Fm-3m TaN(100) on P212121 ZnO2H2(001) was studied in ML-r2SCAN+rVV10 with HSE06 band edges (remark: this method failed a lab check), where its Ec − EF at the interface equals 0.74 eV.